Formula, Space group, Case, Theory, Remark, Result
tetragonal CN₂Zn, "I4̄2d, No. 122", Cr dopant on a Zn site (Cr_Zn), ML-r2SCAN with HSE06 band edges, further charges may be stable, (+/0) CTL above the VBM 2.1 eV
GeS monolayer/Pd(111), -, -, ML-r2SCAN+rVV10, -, unrelaxed interfacial cleavage energy 2.3 J m-2
SnSe₂ monolayer/TaN(110), -, -, ML-r2SCAN+rVV10, -, unrelaxed interfacial cleavage energy 5.5 J m-2
Sr2NiAtO6, P1, -, ML-r2SCAN+U, -, estimated band-gap energy 0.3 eV
a-Si₀.₅₁Y₀.₄₄Al₀.₀₅OxNy (N/(N+O) = 0.23), -, -, ML-DFT-r2SCAN, a learned potential made the glass, formation energy E_f -2.9 eV/atom
Tl6Cu8Te7Se7S3, Pnma, "Se migration by the interstitial mechanism, path: the easiest", ML-r2SCAN+rVV10 on a learned potential's paths, -, activation barrier for hopping 0.5 eV
NiGe2Sb, Pnnm, -, ML-DFT-r2SCAN, -, shear elastic modulus 48 GPa
NiAl(110) on TiO2(001) (anatase structure), -, -, ML-r2SCAN+rVV10, this method failed a lab check, interfacial work of separation 1.2 J m-2
Co2MnGe, Fm-3m, (110) surface, ML-RPBE, -, energy of adsorption of CH₃ (GGA-RPBE) 0.5 eV
"Si(001)/La₂Sb interface, with Sb segregation", -, -, ML-DFT-r2SCAN, -, interfacial energy -0.4 J m-2
tetragonal MgO₅Pr₂Pt, "P4/mbm, No. 127", -, ML-DFT-r2SCAN, -, effective hole mass 2.0 mₑ
LaAlWO6, P312, at 300 K, ML-DFT-r2SCAN, -, isotope-pure lattice thermal conductivity (LTC) 4 W/(m·K)
Zn0.6875Cd0.3125Se/InP on GaAs(001), -, -, ML-HSE06 with spin–orbit coupling, this method failed a lab check, conduction band offset ΔEc (positive if lower in Zn₀.₆₈₇₅Cd₀.₃₁₂₅Se) 0.0 eV
amorphous Si70Ta30 oxynitride with 7% N, -, -, ML-DFT-r2SCAN, a learned potential made the glass, zero-frequency dielectric constant 6.8
AlGaSb₂(110)/VPd₂ interface, -, -, ML-r2SCAN with HSE06 band edges, this method failed a lab check, Schottky barrier to the conduction band 0.5 eV
MoNi4P, Pm, (10-1) surface, ML-DFT-r2SCAN, -, electron work function 4.7 eV